Surrogate-model predictions

We ran surrogate r2SCAN+rVV10 on Pm-3m TbHg(110) on Fd-3m LaNi2(111) and found that its W_sep is 2.31 J/m². We ran surrogate r2SCAN+rVV10 on Li₂S (111) covered by TmAu (110) (remark: this method failed a lab check: work of separation) and found that its W_sep is 0.8 J/m². We ran surrogate r2SCAN+rVV10 on TaRu (110) covered by LaCu₂ (101̄1) and found that its W_sep is 3.13 J/m². We ran surrogate r2SCAN+rVV10 on Pd(001) on Y-ended YB2(0001) (aluminium diboride structure) (remark: this method has passed no lab check, and failed one on pairs that react) and found that its W_sep is 4.55 J/m².